Values estimated by a neural network for known or invented materials (not first-principles results)

## 1L BiOBr/ZrTe2 interface
ML-r2SCAN+rVV10 with HSE06 band edges results
remark: this method failed a lab check
n-type Schottky barrier height: 0.13 eV

## amorphous Ag9Ge17Se66Te8
ML-r2SCAN results
remark: a learned potential made the glass
zero-frequency dielectric constant: 13.5

## BaSnGe (Pnma)
ML-r2SCAN results
mh*: 0.40 m_e

## 4H-SiC covered by a-Si0.9Er0.1O1.67N0.19
ML-r2SCAN with hybrid band edges results
remark: a learned potential made the glass; this method failed a lab check; 4f levels left out
conduction-band edge of Si0.9Er0.1O1.67N0.19 above that of 4H-SiC: 2.59 eV

## Sr2NiIrN2 (Pmmm)
ML-r2SCAN results
predicted band gap Eg: 0.00 eV

## LuB2/AlGaN2(000-1) Schottky contact
ML-r2SCAN with HSE06 band edges results
remark: this method failed a lab check
n-type Schottky barrier height: 0.38 eV

## RbInO (C2/m)
ML-HSE06 with spin-orbit coupling where it matters, over all directions results
CBM effective mass: 0.40 m_e

## Sb2AlBi (R-3m)
ML-r2SCAN results
B0: 54 GPa

## TiHf4As4(110) slab (I4/m)
ML-RPBE results
CO adsorption energy (RPBE): -1.31 eV

## P-3m1 CaO2H2(0001) on Pnnm In4Se3(010)
ML-r2SCAN+rVV10 results
remark: this method failed a lab check
separation work: 0.20 J m-2

## Mg2NbO3 (Immm)
ML-r2SCAN+U and HSE06 results
ε(0): 13.1

## yttrium sesquisulfide (I-43m), S self-interstitial (S_i)
ML-PBE0 results
remark: further charges may be stable
(+1/0) charge transition level above the VBM: 0.51 eV

## FrCuZrS3 (Cmcm)
ML-HSE06 with spin-orbit coupling where it matters, over all directions results
CBM effective mass: 0.75 m_e

## MnGe3O8(010) slab (Immm), from the bulk band edges
ML-r2SCAN results
ionization potential: 8.17 eV

## ZrB2/6H-SiC(0001) Schottky contact
ML-r2SCAN with HSE06 band edges results
remark: this method failed a lab check
n-type Schottky barrier height: 0.86 eV

## Sr3Ir2Sn4 (C2/m)
ML-r2SCAN results
plasma frequency: 2.76 eV

## HgBiAs (P3m1), (11-20) surface
ML-r2SCAN+rVV10 results
work function: 4.20 eV

## Y2ScZnSn (C2/c)
ML-r2SCAN results
B0: 65 GPa

## Hf2ON2 (I4/mmm)
ML-HSE06 results
predicted band gap Eg: 3.08 eV

## SrCaLaSbO6 (Pc)
ML-HSE06 results
predicted band gap Eg: 5.76 eV

## Cd5Ca(OH)S5Cl (P21/m)
ML-HSE06+D3 results
predicted band gap Eg: 2.54 eV

## Ti7GeTeO18 (P4/m)
ML-r2SCAN results
modulus of elasticity in shear: 64 GPa

## In0.75Ga0.25As0.375P0.625/Al0.75Ga0.25As0.5625Sb0.4375 grown on InP(001)
ML-HSE06 + spin-orbit coupling results
remark: this method failed a lab check
conduction-band edge of Al0.75Ga0.25As0.5625Sb0.4375 above that of In0.75Ga0.25As0.375P0.625: 0.78 eV

## K3Na5In2O7 (Pc), vacancy-mediated O self-diffusion, ion charge: -2, path: the easiest
ML-HSE06 on a learned potential's paths results
barrier height for migration: 0.72 eV

## Tl2P2S6 (Immm), N substitutional on S (N_S)
ML-DD-RSH-CAM results
remark: further charges may be stable
acceptor ionization energy (0/−1): 0.99 eV

## Ti4NbHg (C2/m), (21-1) surface
ML-r2SCAN results
work function: 3.99 eV

## C4H16Ga2N2 (P-1)
ML-r2SCAN+rVV10 results
heat of formation: -0.14 eV per atom

## amorphous SiO2/HfO2 gate stack with 75% Cs–25% Sn oxide dipole layer
ML-r2SCAN results
remark: a learned potential made the glass; this method failed a lab check; the HfO2 is largely crystalline
threshold voltage shift: -1.749 V

## Co2TeO6 (P6_3/mcm)
ML-r2SCAN results
CBM effective mass: 2.08 m_e

## BaYGaO4(100) slab (Pnma), from the bulk band edges
ML-HSE06 results
ionization potential: 5.06 eV

## amorphous Sn0.69Zn0.16Si0.15O1.84
ML-r2SCAN results
remark: a learned potential made the glass
zero-frequency dielectric constant: 13.0

## Al2In2TeSeS10 (C2), (010) surface
ML-r2SCAN+rVV10 results
specific surface energy: 0.40 J m-2